# Values estimated by a neural network (not first-principles results)

Task: estimate the ML-r2SCAN+rVV10 shifted to the HSE06 gap result for tetragonal CaCsAs (space group P4/nmm).
Answer: refractive-index anisotropy at 589 nm 0.042

Q: What does ML-r2SCAN+rVV10 shifted to the HSE06 gap give for rhombohedral HgK2Rb2As2 (space group R-3m)?
A: The refractive-index anisotropy at 589 nm is 1.31.

Task: estimate the ML-r2SCAN shifted to the HSE06 gap result for BaCaZnAsP (space group Cmc21).
Answer: refractive-index anisotropy at 589 nm 0.152

Task: estimate the ML-r2SCAN shifted to the HSE06 gap result for monoclinic In2VO8As (space group P2_1).
Answer: refractive-index anisotropy at 589 nm 0.103